These calculated values have been blurred a little, so none is exact

Compound & Case & Method & Remark & 0/-2 level below the conduction band minimum [eV] \\
\hline
monoclinic HfO2 & substitutional sulfur on the oxygen sublattice next to a hafnium vacancy & approximate HSE06 & S_O–v_Hf(0) can rearrange into a lower defect; S_O–v_Hf can rearrange into a lower defect & 2.12 \\